Machine-learning estimates, not calculations

{"compound": "α-Al2O3", "system": "cadmium on the aluminum site next to a Na_i interstitial", "method": "ML-predicted HSE06", "complex binding energy, Cd_Al(+1) + Na_i(+1) → Cd_Al–Na_i(+2) [eV]": -0.04}
{"compound": "wurtzite AlN", "system": "Fe on Al's site next to Ga on Al's site", "method": "ML-predicted HSE06", "remark": "shallow levels aren't counted", "thermodynamic +1/0 level above the valence band [eV]": 0.44}
{"compound": "alpha-quartz SiO2", "space_group": "P3221", "system": "one F atom in an interstitial position directly beside the O monovacancy", "method": "surrogate HSE06", "association energy for v_O(+2) + F_i(-1) → v_O–F_i(+1) [eV]": 4.79}
{"compound": "polar orthorhombic HfO₂", "space_group": "No. 29", "system": "interstitial vanadium atom neighboring a Li dopant on a Hf site", "method": "ML-DFT-HSE06", "binding energy Eb (energy cost of separating the pair) for (Li(Hf)–vanadiumᵢ) (q = -1) formed from Li(Hf) (q = -3) + vanadiumᵢ (q = +2) [eV]": 2.44}
{"compound": "wurtzite GaN", "space_group": "P63mc", "system": "complex of a Si_Ga substitution and a potassium interstitial", "method": "ML-estimated HSE06", "complex binding energy, Si_Ga(+1) + K_i(+1) → Si_Ga–K_i(+2) [eV]": -0.46}
{"compound": "4H-SiC", "system": "Cl substituting for C in the first coordination shell of one Cl atom in place of a host C atom", "method": "surrogate HSE06", "remark": "shallow levels aren't counted", "transition level above valence band (-1/-2) [eV]": 3.11}
{"compound": "hexagonal La2O3", "system": "nearest-neighbour pair of one Zn atom in place of a host La atom and substitutional P on the O site", "method": "surrogate HSE06", "binding energy of the pair in charge state +2 [eV]": 2.37}
{"compound": "Hf0.5Zr0.5O2 in hafnia's polar orthorhombic form, with Hf and Zr in alternate (001) planes", "system": "interstitially diffusing Cu carrying total charge +2", "method": "ML-predicted r2SCAN", "migration enthalpy [eV]": 1.71}
{"compound": "monoclinic ZrO2", "system": "Nb on Zr's site next to Ti on Zr's site", "method": "ML-predicted HSE06", "binding energy associated with Nb_Zr(+1) + Ti_Zr(0) → Nb_Zr–Ti_Zr(+1) [eV]": 0.09}
{"compound": "zinc-blende GaAs", "space_group": "F-43m", "system": "complex of the Si_As substitutional defect and interstitial O at nearest-neighbour separation", "method": "estimated HSE06", "neutral binding energy [eV]": 0.37}
{"compound": "diamond cubic Si", "space_group": "Fd-3m", "system": "vanadium (V, which isn't a vacancy) on Si's site next to interstitial Si", "method": "ML-predicted HSE06", "binding energy (positive if they attract) (Fermi level at the valence band's top) [eV]": 0.92}
{"compound": "GaSb-I", "system": "nearest-neighbour pair of a vacancy left by a missing Sb atom and the Li_i defect", "method": "estimated HSE06", "remark": "shallow levels aren't counted", "energy of the -1/-2 transition above the valence band top [eV]": 0.69}
{"compound": "zinc-blende ZnS", "system": "Mg_Zn substitution beside F replacing a S atom", "method": "ML-estimated HSE06", "binding energy (positive if they attract) (F_S(-1) + Mg_Zn(0) → F_S–Mg_Zn(-1)) [eV]": 0.57}
{"compound": "CdTe", "space_group": "F-43m", "system": "Si_int in the +4 charge state, zinc-blende", "method": "estimated r2SCAN", "hopping barrier for long-range diffusion [eV]": 1.3}
{"compound": "CaF2", "space_group": "Fm-3m", "system": "Cu_Ca + V_Ca complex carrying total charge -2, fluorite-type", "method": "estimated HSE06", "kinetic barrier to long-range diffusion [eV]": 1.79}
{"compound": "β-Ga2O3", "system": "complex of Al substituting for Ga and N at an O site", "method": "ML-predicted HSE06", "remark": "shallow levels aren't counted", "+2/+1 level, VBM-referenced [eV]": 1.05}
{"compound": "In0.5Ga0.5As, with In and Ga in alternate (001) planes (the real alloy is mostly random)", "system": "Be on Ga's site next to Fe on Ga's site", "method": "ML-predicted HSE06", "energy gain upon Be_Ga(-1) + Fe_Ga(0) + h⁺ → Be_Ga–Fe_Ga(0) [eV]": 0.14}
{"compound": "ZrSiO4", "space_group": "I41/amd", "system": "niobium migration by the interstitial mechanism, zircon-type, charge +2", "method": "estimated HSE06", "migration barrier [eV]": 0.56}
{"compound": "In2O3", "space_group": "Ia-3", "system": "Se_int in charge state +2, bixbyite", "method": "estimated r2SCAN", "rate-limiting migration barrier [eV]": 1.34}
{"compound": "C-type Sc2O3", "system": "one K atom in an interstitial position with the V_O defect as its nearest neighbour", "method": "estimated HSE06", "remark": "shallow levels aren't counted", "ε(0/-1) − E_V [eV]": 5.51}
{"compound": "C", "space_group": "Fd-3m", "system": "one Li atom in an interstitial position immediately neighbouring a single Te atom replacing C", "method": "estimated HSE06", "pair binding energy for a Fermi level at the conduction band's bottom [eV]": 2.89}
{"compound": "InGaZnO4", "space_group": "P2/m", "system": "scandium replacing a gallium atom beside substitutional lithium on the indium sublattice, an ordered alloy", "method": "ML-estimated HSE06", "binding energy in the neutral charge state [eV]": 0.16}
{"compound": "bixbyite Y2O3", "system": "As on O's site next to interstitial Cu", "method": "ML-estimated HSE06", "binding energy for As_O(+5) + Cu_i(+2) → As_O–Cu_i(+7) [eV]": -2.01}
{"compound": "zinc-blende GaP", "system": "Ag_Ga-Mo_Ga pair", "method": "estimated HSE06", "remark": "shallow levels aren't counted", "transition level below conduction band (-1/-2) [eV]": 0.45}